Surrogate-model predictions

Task: estimate the ML-estimated HSE06 result for Lu at a C site next to Mg substituting for Si in 4H-SiC.
Answer: binding energy (positive if they attract) (Lu_C(+2) + Mg_Si(-1) → Lu_C–Mg_Si(+1)) 3.14 eV

Q: What does ML-HSE06 give for the S_O-Te_O pair in beta-Ga2O3?
A: The binding energy when E_F lies at mid-gap is 0.2 eV.

Task: estimate the surrogate HSE06 result for a complex of N replacing an O atom and a Nb atom occupying a Si site in HfSiO4 [I41/amd].
Answer: binding energy with the Fermi level at the valence band's top -1.22 eV

Q: What does surrogate HSE06 give for Mn on Ga's site next to S on N's site in α-GaN?
A: The binding energy (positive if they attract) (between neutral defects) is 2.45 eV.

Q: What does ML-HSE06 give for a complex of substitutional Sc on the Mg sublattice and Te on the O site in rock-salt MgO?
A: The binding energy (positive if they attract) (Sc_Mg(+1) + Te_O(0) → Sc_Mg–Te_O(+1)) is 0.18 eV.

Task: estimate the estimated HSE06 result for the Si_C substitutional defect next to Mo occupying one C site in C [Fd-3m] (remark: shallow levels aren't counted).
Answer: transition level above valence band (0/-1) 4.72 eV

Q: What does ML-HSE06 give for F on the O site beside a Cu atom occupying a La site in A-type La2O3 (remark: shallow levels aren't counted)?
A: The thermodynamic charge transition level (+1/0) from the valence band is 1.38 eV.

Task: estimate the ML-HSE06 result for a complex of substitutional magnesium on the aluminum sublattice and antimony replacing an aluminum atom in wurtzite AlN.
Answer: binding energy with the Fermi level at mid-gap 1.07 eV